ML estimates.

We ran ML-r2SCAN+rVV10 on CdCsI3 (Pnma) and found that its widest phonon gap is 3 cm-1.

We ran ML-r²SCAN on KSbF6 (R-3) and found that its widest phonon gap is 211 cm-1.

When GaScCaS4 (Cmcm) is calculated with ML-r²SCAN, the widest phonon gap is 0 cm-1.

When CuNa2Rb2SO6 (P-1) is calculated with ML-r²SCAN, the widest phonon gap is 247 cm-1.

When Li3BC2 (P-3m1) is calculated with ML-r²SCAN, the widest phonon gap is 553 cm-1.

When ZnRh2Ba (Pmmn) is calculated with ML-r²SCAN, the widest phonon gap is 9 cm-1.

We ran ML-r2SCAN+rVV10 on HgCu2SiS2Se2 (Fmm2) and found that its widest phonon gap is 95 cm-1.

We ran ML-r2SCAN+U on PdCoP2O7 (C2) and found that its widest phonon gap is 190 cm-1.